Bi2N3Na3O12 (P21/c) | ML-HSE06 | predicted direct band gap with SOC: 4.34 eV
Cr4Bi3OsAu2O18 (P1) | ML-r2SCAN+U | volume per atom: 12.3 A^3/atom